# Neural-network predictions for materials that may not exist (not first-principles results)

Calculations on BiFe2InB4O11 (No. 146) (temperature: 300) with ML-r²SCAN yield a lattice contribution to the thermal conductivity at 300 K (directional average, single isotope per element, r2SCAN + BTE) of 2.70 W m-1 K-1. With ML-r2SCAN+rVV10, we obtain for amorphous Sr61Hf26Co13 oxide (remark: a learned potential made the glass) a Young's modulus E of 70 GPa. With ML-r²SCAN, we obtain for HfSiO4 with a Sc3Mg overlayer (remark: a learned potential made the glass) an unrelaxed work of adhesion of 2.95 J/m². With ML-HSE06+SOC, we obtain for the InxGa1−xP (x = 0.9375)/In0.125Al0.875As0.6875Sb0.3125 heterojunction grown on InP(001) (remark: this method failed a lab check) a valence band offset (In0.9375Ga0.0625P relative to In0.125Al0.875As0.6875Sb0.3125) of -0.37 eV. With ML-r2SCAN with hybrid band edges, we obtain for 4H-SiC covered by NbB1.71N0.19 (remark: a learned potential made the glass; this method failed a lab check) an electron injection barrier of 0.17 eV. Calculations on PbNd2ZrO6 (C2) with ML-r²SCAN yield a B0 of 135 GPa. Calculations on P42/mnm SnO2(110) on P42/mmc PtS(112) with ML-r2SCAN+rVV10 with HSE06 band edges yield a valence band offset (SnO2 relative to PtS) of -2.45 eV. With ML-r²SCAN, we obtain for CsIn3Cr2O14H6 (No. 166) (remark: without LO-TO splitting) an ω_max(Γ) of 3634 cm-1. With ML-r2SCAN+rVV10 with HSE06 band edges, we obtain for bcc V(110) deposited on rhombohedral NaTlO2(10-14) (remark: this method failed a lab check) an electron Schottky barrier of -0.61 eV. Calculations on Zn3Zr3Ba6Se5S10 (No. 2) with ML-HSE06 yield an electronic contribution to the dielectric constant of 6.36. Calculations on Co2Zr6MgH15 (No. 47) with ML-r²SCAN yield a G-modulus of 66 GPa. With ML-r2SCAN+rVV10 with HSE06 band edges, we obtain for monolayer SnS on TiS2 (remark: this method failed a lab check) an electron Schottky barrier of 1.89 eV.